Surrogate-model predictions

Within surrogate HSE06, the I-N pair (IO–NO) in theta-aluminum oxide (C2/m) is found to have a complex binding energy ((I_O-N_O)^× from I_O^• + N_O′, isolated defects minus complex) of 0.82 eV.

The F-Pd pair (FC–PdSi) in 4H-silicon carbide was studied in ML-estimated HSE06 (remark: shallow levels aren't counted), where its (0/+) thermodynamic transition level above the valence band edge equals 1.66 eV.

Within ML-predicted HSE06, the Zn-C pair (Zn_Ga–C_i) in monoclinic gallium(III) oxide is found to have a complex binding energy (neutral defects, isolated defects minus complex) of 3.17 eV.

The Mo-O pair (MoSi–ON) in sinoite (disilicon dinitride oxide) was studied in estimated HSE06 (remark: shallow levels aren't counted), where its (+/2+) thermodynamic transition level above the valence band edge equals 1.09 eV.

Within estimated HSE06, the C-vacancy pair (CZn–VZn) in wurtzite zinc(II) oxide (P63mc) is found to have a complex binding energy ((C_Zn-V_Zn)^× from C_Zn^•• + V_Zn′′, isolated defects minus complex) of 2.7 eV.

Within ML-r²SCAN, B migration by the interstitial mechanism in ZrO2 (P42/nmc) (tetragonal, charge -1) is found to have a migration barrier of 1.63 eV.

The Li-Sr pair (LiHf–SrHf) in monoclinic hafnia was studied in ML-predicted HSE06, where its complex binding energy ((Li_Hf-Sr_Hf)′ from Li_Hf′ + Sr_Hf^×, isolated defects minus complex) equals 1.85 eV.

B_i migration in tungsten diselenide (P63/mmc) (bulk 2H, 1+ charge state) was studied in ML-estimated r²SCAN, where its migration barrier equals 1.11 eV.

Within ML-estimated HSE06, Cd migration by the interstitial mechanism in C (Fd-3m) (diamond-cubic, charge 0) is found to have a migration barrier of 3.6 eV.

Within ML-estimated HSE06, the In-Te pair (InGa–TeN) in hexagonal gallium(III) nitride (remark: shallow levels aren't counted) is found to have a (+/2+) thermodynamic transition level above the valence band edge of 0.25 eV.

Within estimated HSE06, the Al-Cl pair (Al_B–Cl_i) in h-boron nitride (P63/mmc) is found to have a complex binding energy ((Al_B-Cl_i)^• from Al_B^× + Cl_i^•, isolated defects minus complex) of 0.74 eV.

The Cl-Hf pair (ClO–HfLa) in rhombohedral LAO was studied in surrogate HSE06, where its complex binding energy (neutral defects, isolated defects minus complex) equals 0.46 eV.

The As-Na pair (As_Si–Na_i) in diamond cubic silicon (Fd-3m) was studied in surrogate HSE06, where its complex binding energy (n-type limit, E_F = E_c, isolated defects minus complex) equals 0.09 eV.

Within surrogate HSE06, As on O's site next to Ge on Si's site in alpha-quartz SiO2 (P3221) is found to have a complex binding energy ((As_O-Ge_Si)^•••• from As_O^••• + Ge_Si^× + h⁺, isolated defects minus complex) of 2.19 eV.

Within ML-estimated HSE06, the Fe-C pair (Fe_Al–C_i) in w-aluminum nitride is found to have a complex binding energy ((Fe_Al-C_i)^•••• from Fe_Al^× + C_i^••••, isolated defects minus complex) of 0.1 eV.

Within ML-predicted HSE06, the Zn-Be pair (Zn_Ge–Be_i) in alpha-germanium is found to have a complex binding energy (p-type limit, E_F = E_v, isolated defects minus complex) of 1.58 eV.

Within surrogate HSE06, In_i migration in beryllia (P63mc) (wurtzite, 1+ charge state) is found to have a migration barrier of 1.05 eV.

P on Mg's site next to Zr on Mg's site in MgO (Fm-3m) was studied in ML-predicted HSE06 (remark: shallow levels aren't counted), where its (3+/5+) thermodynamic transition level below the conduction band edge equals 4.45 eV.

Within ML-predicted HSE06, the Y-Mn pair (Y_Sn–Mn_i) in α-stannous oxide (P4/nmm) (remark: shallow levels aren't counted) is found to have a (+/2+) thermodynamic transition level below the conduction band edge of 0.01 eV.

The Ta-vacancy pair (TaGa–VP) in cubic gallium(III) phosphide was studied in ML-HSE06 (remark: shallow levels aren't counted), where its (2-/-) thermodynamic transition level below the conduction band edge equals 0.35 eV.

Within surrogate HSE06, Ni_i migration in yttria (Ia-3) (bixbyite, 1+ charge state) is found to have a migration barrier of 0.97 eV.

The Mg-Si pair (MgHf–SiHf) in hafnon (hafnium orthosilicate) was studied in ML-HSE06 (remark: shallow levels aren't counted), where its (+/2+) thermodynamic transition level above the valence band edge equals 0.31 eV.

The Ga-N pair (GaZn–NSe) in cubic zinc(II) selenide was studied in ML-predicted HSE06, where its complex binding energy (neutral defects, isolated defects minus complex) equals 3.21 eV.

The B-Sc pair (BZr–ScHf) in ordered Hf0.5Zr0.5O2 (Pc) (ordered alloy phase) was studied in surrogate HSE06 (remark: shallow levels aren't counted), where its (3-/2-) thermodynamic transition level above the valence band edge equals 5.44 eV.

Al on In's site next to interstitial C in bixbyite In2O3 (Ia-3) was studied in ML-predicted HSE06 (remark: shallow levels aren't counted), where its (+/2+) thermodynamic transition level below the conduction band edge equals 0.11 eV.

Within estimated HSE06, the Mg-Cu pair (Mg_Ga–Cu_i) in cubic gallium(III) arsenide is found to have a complex binding energy ((Mg_Ga-Cu_i)^× from Mg_Ga′ + Cu_i^•, isolated defects minus complex) of 0.5 eV.

Bi migration by the interstitial mechanism in SiGe (F-43m) (ordered zinc-blende, charge +1) was studied in surrogate HSE06, where its migration barrier equals 1.38 eV.

Within surrogate r²SCAN, Se_i migration in ordered In0.5Ga0.5As (P-4m2) (ordered zinc-blende, 1+ charge state) is found to have a migration barrier of 0.72 eV.